# Output of a DFT surrogate for possibly hypothetical materials

Q: What does ML-r2SCAN, from the Fermi surface give for Sc2InN2 (R3m)?
A: The mean intraband plasma frequency is 4.10 eV.

Task: estimate the ML-r2SCAN meta-GGA result for Tl<sub>7</sub>Bi (#225).
Answer: ħω_p 6.20 eV

Task: estimate the ML-r2SCAN+rVV10 result for MnTi<sub>2</sub>Te<sub>4</sub> (#25).
Answer: ħω_p 1.19 eV

Task: estimate the ML-r2SCAN meta-GGA result for LaCo2Al (R-3m).
Answer: ħω_p 3.46 eV

Q: What does ML-r2SCAN meta-GGA give for Zr<sub>3</sub>Fe (#63)?
A: The ħω_p is 2.42 eV.

Task: estimate the ML-r2SCAN meta-GGA result for Zr<sub>4</sub>Ni<sub>3</sub>Pd (#25).
Answer: ħω_p 3.43 eV

Q: What does ML-r2SCAN meta-GGA give for MgTa7Si4 (C2/m)?
A: The ħω_p is 2.55 eV.

Q: What does ML-r2SCAN meta-GGA give for Y<sub>3</sub>RuPt<sub>2</sub>Al<sub>2</sub>Sn (#38)?
A: The ħω_p is 3.23 eV.

Q: What does ML-r2SCAN meta-GGA give for LaCo<sub>3</sub>Ag<sub>2</sub> (#191)?
A: The ħω_p is 3.40 eV.

Q: What does ML-r2SCAN meta-GGA give for Ca6Fe5Ir3Ru6 (Cm)?
A: The ħω_p is 2.15 eV.

Task: estimate the ML-r2SCAN meta-GGA result for Ca<sub>6</sub>In<sub>2</sub>N (#225).
Answer: ħω_p 3.16 eV

Task: estimate the ML-r2SCAN meta-GGA result for La<sub>6</sub>Tm<sub>3</sub>AgHg<sub>15</sub>Ge<sub>5</sub> (#107).
Answer: ħω_p 2.55 eV